These calculated values have been blurred a little, so none is exact

| Compound | System | Method | Neutral-state association energy [eV] |
|---|---|---|---|
| monoclinic HfO2 | N on O's site next to Y on Hf's site | approximate HSE06 | 1.31 |